{"compound": "rhombohedral YNiAl4Ge2", "space_group": "No. 166", "method": "ML-DFT (r2SCAN)", "Debye temperature [K]": 476}
{"compound": "monoclinic Ba8Pd2NiAg", "space_group": "No. 10", "method": "ML-DFT (r2SCAN)", "Debye temperature [K]": 120}
{"compound": "monoclinic Ba8Pd2Cu", "space_group": "No. 12", "method": "ML-r²SCAN+rVV10", "Debye temperature [K]": 110}
{"compound": "ZrSc2Sb", "space_group": "Ama2", "method": "ML-DFT (r2SCAN)", "Debye temperature [K]": 347}
{"compound": "tetragonal MgZnSn2As4", "space_group": "No. 82", "method": "ML-DFT (r2SCAN)", "Debye temperature [K]": 270}
{"compound": "trigonal CoSrCu2Ge2", "space_group": "No. 164", "method": "ML-DFT (r2SCAN)", "Debye temperature [K]": 336}
{"compound": "hexagonal Dy3MgThS7", "space_group": "No. 186", "method": "ML-r²SCAN+rVV10", "Debye temperature [K]": 289}
{"compound": "rock-salt neodymium monotelluride", "method": "ML-r²SCAN+rVV10", "Debye temperature [K]": 193}
{"compound": "tetragonal Mg2La8Al", "space_group": "No. 123", "method": "ML-DFT (r2SCAN)", "Debye temperature [K]": 178}
{"compound": "tetragonal CaZn(SeO3)2", "space_group": "No. 123", "method": "ML-DFT (r2SCAN)", "Debye temperature [K]": 354}
{"compound": "tetragonal BaZnBiSb", "space_group": "No. 139", "method": "ML-r²SCAN+rVV10", "Debye temperature [K]": 197}
{"compound": "CsY3Tl2Te6", "space_group": "P-1", "method": "ML-r²SCAN+rVV10", "Debye temperature [K]": 162}